Machine-learning estimates, not calculations

formula & method & remark & W$_{sep}$ [J/m²] \\
\hline
Fm-3m Co2FeAl(110) on Fm-3m SrS(100) & surrogate r2SCAN+rVV10 & this method failed a lab check: work of separation & 0.77 \\
P2/c InNbO4(010) on Pm-3m CsPbF3(110) & surrogate r2SCAN+rVV10 & - & 0.82 \\
Rb$_{2}$TeCl$_{6}$(100) [Fm$\bar{3}$m] with a NbP(001) [I4$_{1}$md] overlayer & surrogate r2SCAN+rVV10 & this method failed a lab check: work of separation & 0.67 \\
NiCl$_{2}$(0001) [R$\bar{3}$m] with a SrTiO$_{3}$(100) [Pm$\bar{3}$m] overlayer & surrogate r2SCAN+rVV10 & - & 0.43 \\
P6/mmm HfB2(10-11) on Fm-3m LaSb(100) & surrogate r2SCAN+rVV10 & - & 2.17 \\
Ibam V6Si5(011) on P42/mnm TiO2(110) & surrogate r2SCAN+rVV10 & this method failed a lab check: work of separation & 1.57 \\
CaZrO$_{3}$(010) [Pnma] with a Pb$_{2}$ZrTiO$_{6}$(110) [I4mm] [perovskite (100)] overlayer & surrogate r2SCAN+rVV10 & - & 2.91 \\
TaN(10$\bar{1}$1) [P$\bar{6}$m2] with a NiAl(111) [Pm$\bar{3}$m] overlayer & surrogate r2SCAN+rVV10 & - & 4.02 \\
Zr$_{2}$Ni(211) [I4/mcm] with a TmMg(100) [Pm$\bar{3}$m] overlayer & surrogate r2SCAN+rVV10 & - & 3.01 \\
Hf$_{3}$Te$_{2}$(001) [I4/mmm] with a Mo$_{3}$Ge(100) [Pm$\bar{3}$n] overlayer & surrogate r2SCAN+rVV10 & - & 1.3 \\
R32 Ni3Se2(10-11) on P-6m2 TaN(10-11) & surrogate r2SCAN+rVV10 & - & 3.01 \\
I4/mcm Pt3Ge(101) on P63/mmc TaS2(0001) & surrogate r2SCAN+rVV10 & - & 1.81 \\
BaAg$_{2}$(011) [Imma] with a Li(110) [Im$\bar{3}$m] overlayer & surrogate r2SCAN+rVV10 & - & 0.95 \\
Mo$_{2}$GaC(0001) [P6$_{3}$/mmc] with a Co$_{2}$MnSi(111) [Fm$\bar{3}$m] overlayer & surrogate r2SCAN+rVV10 & - & 4.98 \\
Cu$_{3}$Au(100) [Pm$\bar{3}$m] with a Ta$_{2}$N(0001) [P$\bar{3}$1m] overlayer & surrogate r2SCAN+rVV10 & - & 4.69 \\
MgIn$_{2}$S$_{4}$(100) [Fd$\bar{3}$m] with a ScSe(100) [Fm$\bar{3}$m] overlayer & surrogate r2SCAN+rVV10 & this method failed a lab check: work of separation & 1.09 \\
IrGe$_{4}$(10$\bar{1}$1) [P3$_{1}$21] with a WB(112) [I4$_{1}$/amd] overlayer & surrogate r2SCAN+rVV10 & - & 2.56 \\
NaCl(110) [Fm$\bar{3}$m] with a CuAu$_{3}$(110) [Pm$\bar{3}$m] overlayer & surrogate r2SCAN+rVV10 & this method failed a lab check: work of separation & 0.71 \\
Na$_{2}$PtO$_{2}$(011) [Immm] with a Pt$_{3}$Te$_{4}$(0001) [R$\bar{3}$m] overlayer & surrogate r2SCAN+rVV10 & this method failed a lab check: work of separation & 0.52 \\
KAuO$_{2}$(010) [Pmmm] with a ZnFe$_{2}$O$_{4}$(100) [Fd$\bar{3}$m] overlayer & surrogate r2SCAN+rVV10 & - & 0.82 \\
Sc$_{2}$Se$_{3}$(001) [Fddd] with a Cu$_{2}$SnTe$_{3}$(010) [Imm2] overlayer & surrogate r2SCAN+rVV10 & this method failed a lab check: work of separation & 0.35 \\
Cmcm NiB(010) on P63/mmc Zr(10-10) & surrogate r2SCAN+rVV10 & - & 3.81 \\
Tl(0001) on YVO$_{4}$(110) (zircon structure) & surrogate r2SCAN+rVV10 & this method failed a lab check: a work of adhesion's change between two substrates & 0.47 \\
MoTe$_{2}$(0001) [P6$_{3}$/mmc] with a GaN(0001)B [P6$_{3}$mc] overlayer & surrogate r2SCAN+rVV10 & - & 0.52 \\